These calculated values have been blurred a little, so none is exact

crystal & symmetry & system & method & remark & binding energy (positive if they attract) (between neutral defects) [eV] \\
\hline
monoclinic HfO2 & P21/c & nearest-neighbour pair of a single N interstitial and the Ti_Hf substitutional defect & approximate HSE06 & Ti_Hf–N_i can rearrange into a lower defect; N_i can rearrange into a lower defect & 0.77 \\